Surrogate-model predictions

Formula	Method	W$_{sep}$ [J m⁻²]
barium orthotitanate (001) on top of praseodymium oxysulfide (01-11)	ML-predicted r²SCAN+rVV10	0.8